Rough figures, taken from calculations and perturbed at random.

This section concerns Cmcm CaSO4(001) on F-43m AlP(110), whose valence-band edge of CaSO4 above that of AlP in approximate r2SCAN+rVV10 with HSE06 band edges is about -3.31 eV.
Checked the approximate r2SCAN+rVV10 with HSE06 band edges valence-band edge of PbSe above that of Ba4Ta2O9 for Fm-3m PbSe(110) on P63/m Ba4Ta2O9(0001) and got about 2.94 eV.
The predicted valence-band edge of Sb2Te3 above that of Zr3GeO8 for R-3m Sb2Te3(0001) on I-42m Zr3GeO8(001), using approximate r2SCAN+rVV10 with HSE06 band edges, is 3.86 eV.
Approximate r2SCAN+rVV10 with HSE06 band edges puts the valence-band edge of SrO2 above that of Ba2PbO4 for I4/mmm SrO2(001) on I4/mmm Ba2PbO4(001) at about -0.50 eV.
The value we adopt for the approximate r2SCAN+rVV10 with HSE06 band edges valence-band edge of BeO above that of LaGaO3 of P63mc BeO(0001)A on Pnma LaGaO3(110) is -3.7 eV.
Applied to SrTiO3(110) (Pm-3m) on a GdTaO4(001) (P2/c) substrate (remark: 4f levels left out), approximate r2SCAN+rVV10 with HSE06 band edges gives the valence-band edge of SrTiO3 above that of GdTaO4 as 0.5 eV.
Property: valence-band edge of CaGe2O5 above that of BiOBr; system: CaGe2O5(010) (P-1) on a BiOBr(001) (P4/nmm) substrate; approximate r2SCAN+rVV10 with HSE06 band edges value: -1.3 eV.
Our approximate r2SCAN+rVV10 with HSE06 band edges estimate of the valence-band edge of ZrO2 above that of GaGeTe for Fm-3m ZrO2(111) on R-3m GaGeTe(0001) is -2.89 eV.
Within the approximate r2SCAN+rVV10 with HSE06 band edges approximation, the valence-band edge of SiC above that of ZnF2 for 4H SiC(10-10) on P42/mnm ZnF2(110) takes the value about 3.06 eV.
Applied to I41/amd HfSiO4(101) on Fm-3m Li3Sb(110), approximate r2SCAN+rVV10 with HSE06 band edges gives the valence-band edge of HfSiO4 above that of Li3Sb as about -4.84 eV.
The valence-band edge of CeO2 above that of ZrSe3 that approximate r2SCAN+rVV10 with HSE06 band edges assigns to CeO2(110) (Fm-3m) on a ZrSe3(001) (P21/m) substrate is -0.76 eV.
